Output of a DFT surrogate for known or invented materials.

orthorhombic Nb₃V₄Fe₈Sn₃ [Pma2, #28] | ML-r²SCAN | predicted bandgap 0.00 eV
antifluorite K₂S | ML-HSE06, on the structure from r²SCAN+rVV10 | high-frequency dielectric constant (HSE06) 2.88
triclinic Rh₂SeClOF [P1̄, #2] | ML-r²SCAN, quasi-harmonic to first order | r2SCAN-calculated average linear thermal expansivity at room temperature 10.2 ×10⁻⁶ K⁻¹
tetragonal Ca₃Zn₈Cu₃PdRh₃ [I4/mmm, #139] | ML-r²SCAN | E_form -0.39 eV per atom